Ge26Sn43Te31 glass / ML-r²SCAN+rVV10 (remark: a learned potential made the glass) / mass per unit volume: 5.81 g/cm³
MgTiO3 (No. 161), C replacing O / ML-r²SCAN with HSE06 band edges (remark: further charges may be stable) / (+1/0) defect level above the top of the valence band: 3.32 eV
cubic Ge(111) deposited on orthorhombic Sr2PdO3(001) / ML-r²SCAN+rVV10 with HSE06 band edges / valence band offset ΔEv (positive if lower in the substrate): 1.35 eV
film of Ti(0001) on ilmenite-type MgTiO3(10−14) / ML-r²SCAN+rVV10 (remark: this method failed a lab check) / work of separation W_sep: 2.70 J m⁻²
In0.4375Ga0.5625Sb/MgTe on In0.375Al0.625As(001) / ML-HSE06+SOC (remark: this method failed a lab check) / valence band offset ΔEv (positive if lower in the second layer): 1.58 eV
Y4Au9Al13 (No. 187) / ML-r2SCAN / bulk modulus: 116 GPa
Bi2TeO2 (2L) / ML-r²SCAN+rVV10 (remark: this method failed a lab check) / ideal work of separation: 0.359 J m⁻²
SiO0.858N0.761 glass / ML-r2SCAN (remark: a learned potential made the glass) / static relative permittivity εr: 6.01
a-SiO2/a-HfO2 interface with Ac–Sc oxide interlayer (cation ratio 75:25) / ML-r2SCAN (remark: a learned potential made the glass; this method failed a lab check; the HfO2 is largely crystalline) / ΔVth: -0.518 V
film of rhombohedral KYS2(10-14) on tetragonal SrS2(100) / ML-r²SCAN+rVV10 (remark: this method failed a lab check) / work of separation W_sep: 0.65 J m⁻²
HfNi4Al(311) surface (No. 216) / ML-r2SCAN / surface energy per unit area: 2.23 J m⁻²
Mn4Fe8Ru2Hf4Bi5 (No. 65) / ML-r2SCAN / bulk modulus: 94 GPa
Cu2CaI4 (No. 121) / ML-r²SCAN+rVV10 / estimated bandgap energy: 2.63 eV
95.3SiO2–4.7Li2O glass (mol%) / ML-r²SCAN with HSE06's shift (remark: a learned potential made the glass; this method failed a lab check) / estimated optical band gap (Tauc): 7.66 eV
TiTeSe (2L) / ML-r²SCAN+rVV10 (remark: this method failed a lab check) / ideal work of separation: 0.331 J m⁻²
cubic RbCl(100) covered by cubic NbN(100) / ML-r²SCAN+rVV10 with HSE06 band edges (remark: this method failed a lab check) / n-SBH: 1.13 eV